Surrogate-model predictions for real and hypothetical materials (not calculations).

Sr-terminated SrZrO$_3$(101) with a Fe(110) overlayer by ML-r2SCAN+rVV10 with HSE06 band edges => n-SBH 1.34 eV
BeO(11−20) with a Re(0001) overlayer by ML-r2SCAN+rVV10 with HSE06 band edges => n-SBH 5.18 eV